Surrogate-model predictions

## SiC [P63mc], In migration by the interstitial mechanism, 4H, charge +3
ML-predicted HSE06 results
migration barrier: 2.23 eV

## AlN [P63mc], N-site Cl with an adjacent N vacancy [+3], wurtzite
ML-HSE06 results
migration barrier: 4.63 eV

## zinc-blende CdTe, +3 state of Au in interstitial configuration
estimated HSE06 results
migration barrier: 0.91 eV

## SiO2, Ge_int carrying total charge +4, α-quartz
ML-predicted HSE06 results
energy barrier for diffusion (excluding formation): 0.67 eV

## GaP, interstitially diffusing Mn [+3], zinc-blende
surrogate HSE06 results
long-range migration barrier: 1.23 eV

## tetragonal ZrO2, interstitial Cr atoms in charge state +2
estimated r2SCAN results
diffusion barrier: 1.75 eV

## rutile SnO2, +1 state of Fe atom at an interstitial site
surrogate r2SCAN results
activation energy for migration: 0.3 eV

## zinc-blende GaSb [#216], interstitial vanadium diffusion, +1 charge state
surrogate r2SCAN meta-GGA results
migration barrier: 0.93 eV

## In2O3 [Ia-3], W on interstitial sites in charge state +6, bixbyite
surrogate HSE06 results
diffusion barrier: 1.69 eV

## C [Fd-3m], As on the C site paired with a C vacancy with charge +2, diamond-cubic
ML-predicted r2SCAN results
migration barrier: 8.92 eV

## zinc-blende BAs, interstitial Re with charge +1
surrogate r2SCAN results
hopping barrier for long-range diffusion: 2.22 eV

## LiTaO3 [R3c], mobile interstitial Ge [+4], rhombohedral
ML-estimated HSE06 results
migration barrier: 2.63 eV

## ZnO [P63mc], molybdenum migration by the vacancy mechanism, wurtzite, on Zn's site, paired with a vacancy of Zn, charge 0
ML-predicted r2SCAN results
rate-limiting migration barrier: 1.82 eV

## AlAs [F-43m], P on the Al site paired with a Al vacancy in the -1 charge state, zinc-blende
ML-predicted r2SCAN results
hopping barrier for long-range diffusion: 2.71 eV

## ZnSe, Ru_i with charge +1, zinc-blende
ML-r2SCAN results
migration barrier: 0.62 eV

## HfO2 [P21/c], +2 state of mobile interstitial Te, monoclinic
ML-estimated r2SCAN results
long-range migration barrier: 2.36 eV

## TaC, Mo_C with a neighbouring V_C, rock-salt
surrogate r2SCAN results
migration energy: 4.15 eV

## litharge-type SnO, interstitial W [+1]
ML-predicted r2SCAN results
migration barrier: 1.28 eV

## Ga2O3 [C2/m], -5 state of vacancy-mediated Na_Ga (V_Ga partner), β-phase
ML-predicted HSE06 results
rate-limiting migration barrier: 1.9 eV

## TiO2 [I41/amd], interstitial Si diffusion, anatase, charge +2
surrogate r2SCAN results
energy barrier for diffusion (excluding formation): 1.37 eV

## BN, Co on interstitial sites carrying total charge +3, hexagonal
ML-HSE06 results
rate-limiting migration barrier: 0.85 eV

## Ge, mobile interstitial Au in charge state +1, diamond-cubic
ML-predicted r2SCAN results
activation energy for migration: 0.18 eV

## rhombohedral LaAlO3, N interstitial carrying total charge -1
ML-r2SCAN results
hopping barrier for long-range diffusion: 1.36 eV

## fcc Al, vacancy-assisted B on Al sites (with V_Al)
surrogate r2SCAN results
kinetic barrier to long-range diffusion: 1.1 eV